Neural-network predictions.

ML-r2SCAN meta-GGA gives Ba2Ir4As3P [P-4m2] a daylight transmission at 10 nm thickness of 37.3 %. ML-r2SCAN+U predicts that Ca2SnIrO6 [P21/c] has a max. atomic-sphere spin moment ms of 0.54 μB. ML-r2SCAN meta-GGA predicts that CaV4CdO12 [P321] has a ΣI_IR of 19118 km/mol. ML-r2SCAN meta-GGA predicts that Ca2La2P4IrRh3 [P63mc] has a reflectance (λ = 633 nm) of 46.3 %. ML-r2SCAN meta-GGA predicts that Y2Ir2Cd3 [C2/m] has a width of the energy range where the principal components of Re ε differ in sign of 0.000 eV. ML-r2SCAN meta-GGA gives Pm2SnS5 [Pbam] (at T = 300 K) a median phonon mean free path for heat conduction of 17.8 nm. ML-r2SCAN+rVV10 shifted to the HSE06 gap gives RbNaLa2Br8 [P2/m] a predicted absorption onset energy minus bandgap of 0.140 eV. ML-r2SCAN+U shifted to the HSE06 gap gives Ti3MnSn2As2O13 [P-1] an optical absorption edge at 1 μm⁻¹ (direct transitions only) of 3.02 eV.